ML-r2SCAN+U shifted to the HSE06 gap predicts that cubic K2ZnFeF6 (Fm-3m, no. 225) has an onset of direct absorption at 1 per μm of 6.26 eV.

ML-r2SCAN shifted to the HSE06 gap + spin-orbit coupling predicts that triclinic CaNdMg2TiPO9 (P-1, no. 2) has an onset of direct absorption at 1 per μm of 4.67 eV.

ML-r2SCAN+U shifted to the HSE06 gap gives monoclinic Mg2CrV2O8 (C2/c, no. 15) an onset of direct absorption at 1 per μm of 1.69 eV.

ML-r2SCAN+rVV10 shifted to the HSE06 gap predicts that orthorhombic C4H16Br6N2S (Pnnm, no. 58) has an onset of direct absorption at 1 per μm of 3.64 eV.

ML-r2SCAN shifted to the HSE06 gap gives NaZrGaF9 (R-3) an onset of direct absorption at 1 per μm of 3.09 eV.

ML-r2SCAN+rVV10 shifted to the HSE06 gap gives monoclinic LaTlSnTe3 (P21/m, no. 11) an onset of direct absorption at 1 per μm of 1.62 eV.

ML-r2SCAN shifted to the HSE06 gap predicts that TlBa2(OH)7 (C2/c) has an onset of direct absorption at 1 per μm of 4.43 eV.

ML-r2SCAN shifted to the HSE06 gap gives orthorhombic AcWN3 (Ama2, no. 40) an onset of direct absorption at 1 per μm of 2.39 eV.